# Properties predicted by machine learning for possibly hypothetical materials

ML-r²SCAN predicts that GeNiLa in C2 has a resistivity scaling figure of merit ρλ for the best axis of 23.4 ×10⁻¹⁶ Ω m².